Estimated by a model fitted to DFT

At the ML-r²SCAN+rVV10 level, a P4/mmm CuAu(101)/P4/nmm PrOBr(001) junction (remark: this method failed a lab check: work of separation) shows a W_sep of 0.4 J m⁻².